Estimates from a network trained on simulations for possibly hypothetical materials (not simulated directly).

Formula	Functional	Remark	Hole barrier from the first layer into the second [eV]
In0.0625Al0.9375Sb/Al0.9375Ga0.0625As0.8125P0.1875 on Al0.375Ga0.625Sb(001)	ML-HSE06 with spin–orbit coupling	this method failed a lab check	0.40
In0.5Ga0.5As0.0625Sb0.9375/AlAs0.25Sb0.75 on In0.125Al0.875Sb(001)	ML-HSE06 with spin–orbit coupling	this method failed a lab check	0.48